These calculated values have been blurred a little, so none is exact

According to approximate HSE06, a single Ga atom replacing Hf and Sr substituting for Hf side by side in HfZrO4 [Pc] (an ordered alloy) (remark: the host may rearrange around Ga_Hf–Sr_Hf(-1)) has a complex binding energy, Ga_Hf(-1) + Sr_Hf(0) → Ga_Hf–Sr_Hf(-1) of 1.28 eV.
At the approximate HSE06 level, C substituting for As immediately neighbouring one Si atom in place of a host B atom in zinc-blende BAs shows a binding energy for all-neutral constituents of 3.68 eV.
According to approximate HSE06, magnesium migration by the interstitial mechanism in HfO2 [Pca21] (polar orthorhombic, charge +2) has a long-range migration barrier (along [0 0 1]) of 2.24 eV.
According to approximate HSE06, Al(i) in the +1 charge state in GeO2 (α-quartz) has a migration barrier (in all three dimensions) of 2.76 eV.
At the approximate HSE06 level, the As_Ga-Ga_As complex in zinc-blende GaAs shows a binding energy for all-neutral constituents of 2.91 eV.
According to approximate HSE06, Zr on the In site next to an In vacancy in bixbyite In2O3 [Ia-3] (remark: the host may rearrange around Zr_In–v_In(+1)) has a reaction energy gain for Zr_In(+1) + v_In(0) → Zr_In–v_In(+1) of 0.17 eV.
According to approximate HSE06, a Sc_Si substitution beside phosphorus on the silicon site in 4H-SiC has a transition level for +1/0 relative to the VBM of -0.04 eV.
According to approximate HSE06, the nearest-neighbour configuration of the F_S substitutional defect and the W-on-Mo substitution in bulk 2H-MoS2 has a transition level above valence band (0/-1) of 1.08 eV.